Estimates from a network trained on simulations for materials that may not exist

Calculations on an iodine substitutional on oxygen in Sc4In2O9 (space group No. 165) with ML-r²SCAN with HSE06 band edges (remark: further charges may be stable) yield a (1-/0) defect level above the top of the valence band of 4.72 eV.
Calculations on copper at an interstitial site in MgF2 (space group No. 136) with ML-HSE (remark: further charges may be stable) yield a (1-/0) defect level above the top of the valence band of 8.36 eV.
With ML-DD-RSH-CAM, we obtain for a gold substitutional on magnesium in Mg2Mo3O8 (space group No. 186) (remark: further charges may be stable) a (1-/0) defect level above the top of the valence band of 2.44 eV.
With ML-DD-RSH-CAM, we obtain for a nitrogen substitutional on oxygen in 1:2 ordered perovskite Ba3MgTa2O9 (remark: further charges may be stable) a (1-/0) defect level above the top of the valence band of 2.83 eV.
Calculations on a nickel substitutional on cadmium in CdTe (space group No. 186) with ML-r²SCAN+rVV10 with HSE06 band edges (remark: further charges may be stable) yield a (1-/0) defect level above the top of the valence band of 1.16 eV.
Calculations on an aluminum substitutional on silicon in Ca2Mg2GeSi (space group No. 99) with ML-r²SCAN with HSE06 band edges (remark: further charges may be stable) yield a (1-/0) defect level above the top of the valence band of 0.03 eV.
With ML-HSE, we obtain for an indium substitutional on tin in Sn3N4 (space group No. 227) (remark: further charges may be stable) a (1-/0) defect level above the top of the valence band of 0.21 eV.
With ML-DD-RSH-CAM, we obtain for a vacant barium site in Ba3Si2Se2 (space group No. 11) (remark: further charges may be stable) a (1-/0) defect level above the top of the valence band of 0.55 eV.
With ML-DD-RSH-CAM, we obtain for a vacant yttrium site in Y3AlSe6 (space group No. 36) (remark: further charges may be stable) a (1-/0) defect level above the top of the valence band of 0.85 eV.
Calculations on Si on V's site in Be2VN3 (space group Cmcm) with ML-HSE (remark: further charges may be stable) yield a (1-/0) defect level above the top of the valence band of 0.33 eV.
With ML-r²SCAN with HSE06 band edges, we obtain for Te vacancy in CaY2Te4 (space group C2/m) (remark: further charges may be stable) a (1-/0) defect level above the top of the valence band of 1.79 eV.
With ML-r²SCAN+rVV10 with HSE06 band edges, we obtain for Al on Sn's site in Cu2BeSnTe2Se2 (space group C2) (remark: further charges may be stable) a (1-/0) defect level above the top of the valence band of 0.03 eV.
With ML-DD-RSH-CAM, we obtain for hydrogen at an interstitial site in ordered GeTe0.5Se0.5 (space group No. 160) (remark: further charges may be stable) a (1-/0) defect level above the top of the valence band of 0.00 eV.
Calculations on an oxygen substitutional on arsenic in CdGeAs2 (space group No. 122) with ML-r²SCAN+rVV10 with HSE06 band edges (remark: further charges may be stable) yield a (1-/0) defect level above the top of the valence band of 0.30 eV.
With ML-r²SCAN with HSE06 band edges, we obtain for a fluorine substitutional on oxygen in La2SiO5 (space group No. 15) (remark: further charges may be stable) a (1-/0) defect level above the top of the valence band of 5.75 eV.
Calculations on a bismuth substitutional on lead in K8PbO6 (space group No. 148) with ML-HSE (remark: further charges may be stable) yield a (1-/0) defect level above the top of the valence band of 2.07 eV.
With ML-DD-RSH-CAM, we obtain for B on Al's site in Al4B6O15 (space group R3) (remark: further charges may be stable) a (1-/0) defect level above the top of the valence band of 7.82 eV.
Calculations on N on Te's site in Zn4Te3Se (space group P-43m) with ML-r²SCAN+rVV10 with HSE06 band edges (remark: further charges may be stable) yield a (1-/0) defect level above the top of the valence band of 0.07 eV.
With ML-HSE, we obtain for hydrogen at an interstitial site in HgAu2Se2 (space group No. 12) (remark: further charges may be stable) a (1-/0) defect level above the top of the valence band of 1.35 eV.
With ML-HSE, we obtain for a carbon substitutional on phosphorus in PtSi3P2 (space group No. 1) (remark: further charges may be stable) a (1-/0) defect level above the top of the valence band of 0.00 eV.
Calculations on a nitrogen substitutional on sulfur in GeS2 (space group No. 166) with ML-DD-RSH-CAM (remark: further charges may be stable) yield a (1-/0) defect level above the top of the valence band of 1.31 eV.
With ML-DD-RSH-CAM, we obtain for a vacant antimony site in HfZrCo2Sb2 (space group No. 6) (remark: further charges may be stable) a (1-/0) defect level above the top of the valence band of 0.86 eV.
Calculations on a lithium substitutional on strontium in SrCN2 (space group No. 166) with ML-HSE (remark: further charges may be stable) yield a (1-/0) defect level above the top of the valence band of 0.60 eV.
With ML-DD-RSH-CAM, we obtain for a nitrogen substitutional on sulfur in AgCuAl2S4 (space group No. 121) (remark: further charges may be stable) a (1-/0) defect level above the top of the valence band of 1.57 eV.